Rough figures, taken from calculations and perturbed at random

crystal	space group	system	functional	remark	result
4H-carborundum	-	Si-site Al complexed with C-site Cl	approximate HSE06 hybrid DFT	-	binding energy (positive if they attract) (Al_Si(-1) + Cl_C(-1) → Al_Si–Cl_C(-2)) 0.54 eV
bromellite (beryllium monoxide)	-	Be-site Li complexed with Be-site Li	approximate HSE06 hybrid DFT	-	binding energy (positive if they attract) (Li_Be(-1) + Li_Be(0) → Li_Be–Li_Be(-1)) 0.39 eV
monoclinic indium gallium zinc oxide	P2/m, monoclinic	In monovacancy complexed with an interstitial H atom, an ordered alloy	approximate HSE06 hybrid DFT	-	binding energy (positive if they attract) (v_In(-3) + H_i(+1) → v_In–H_i(-2)) 3.05 eV
B4 zinc monoxide	-	Zn-site Ag complexed with O-site Cl	approximate HSE06 hybrid DFT	-	binding energy (positive if they attract) (Ag_Zn(-1) + Cl_O(+1) → Ag_Zn–Cl_O(0)) 0.54 eV
diamond (carbon)	-	substitutional S impurity complexed with a substitutional Si impurity	approximate HSE06 hybrid DFT	-	binding energy (positive if they attract) (S_C(+1) + Si_C(0) → S_C–Si_C(+1)) -0.85 eV
h-BN	P63/mmc	N on B's site next to O on N's site	approximate HSE06 hybrid DFT	the host may rearrange around N_B(-1)	binding energy (positive if they attract) (N_B(-1) + O_N(0) → N_B–O_N(-1)) 4.37 eV
HfSiO4	I41/amd	Si on Hf's site next to a vacancy of Hf	approximate HSE06 hybrid DFT	the host may rearrange around Si_Hf–v_Hf(+1); the host may rearrange around v_Hf(+1)	binding energy (positive if they attract) (Si_Hf(0) + v_Hf(+1) → Si_Hf–v_Hf(+1)) 1.93 eV
cubic Y2O3	Ia-3	Zr on Y's site next to a vacancy of Y	approximate HSE06 hybrid DFT	the host may rearrange around Zr_Y–v_Y(+2); the host may rearrange around v_Y(+1)	binding energy (positive if they attract) (Zr_Y(+1) + v_Y(+1) → Zr_Y–v_Y(+2)) 0.22 eV
monoclinic ZrO2	P21/c	Ga on Zr's site next to Hf on Zr's site	approximate HSE06 hybrid DFT	the host may rearrange around Ga_Zr–Hf_Zr(+2); the host may rearrange around Ga_Zr(+2)	binding energy (positive if they attract) (Ga_Zr(+2) + Hf_Zr(0) → Ga_Zr–Hf_Zr(+2)) -0.34 eV
diamond-cubic germanium	Fd-3m, cubic	substitutional Al impurity complexed with a substitutional N impurity	approximate HSE06 hybrid DFT	-	binding energy (positive if they attract) (Al_Ge(-1) + N_Ge(+1) → Al_Ge–N_Ge(0)) 1 eV
monoclinic hafnium(IV) oxide	-	Hf-site Si complexed with Hf-site Zr	approximate HSE06 hybrid DFT	-	binding energy (positive if they attract) (Fermi level at mid-gap) 0.07 eV
monoclinic gallium sesquioxide	-	Ga-site Zr complexed with a Ga monovacancy	approximate HSE06 hybrid DFT	Zr_Ga–v_Ga can rearrange into a lower defect; v_Ga can rearrange into a lower defect	binding energy (positive if they attract) (between neutral defects) 3.67 eV
hexagonal lanthanum sesquioxide	-	La-site Ge complexed with La-site Y	approximate HSE06 hybrid DFT	the host may rearrange around Ge_La–Y_La(-3)	binding energy (positive if they attract) (Ge_La(-3) + Y_La(0) → Ge_La–Y_La(-3)) 0 eV
alpha-quartz GeO2	P3121	Si on Ge's site next to Y on Ge's site	approximate HSE06 hybrid DFT	Si_Ge–Y_Ge can rearrange into a lower defect; the host may rearrange around Si_Ge–Y_Ge(+2); Y_Ge can rearrange into a lower defect; the host may rearrange around Y_Ge(+2); a lower state of Y_Ge(+2) may be missing	binding energy (positive if they attract) (Si_Ge(0) + Y_Ge(+2) → Si_Ge–Y_Ge(+2)) -0.05 eV
β-Si3N4	P63/m	Al on Si's site next to Al on Si's site	approximate HSE06 hybrid DFT	-	binding energy (positive if they attract) (Al_Si(0) + Al_Si(0) → Al_Si–Al_Si(0)) 0.18 eV
CuAu-I ordered InGaAs2	P-4m2	Te on As's site next to Te on As's site, an ordered alloy	approximate HSE06 hybrid DFT	-	binding energy (positive if they attract) (Fermi level at the conduction band's bottom) -0.16 eV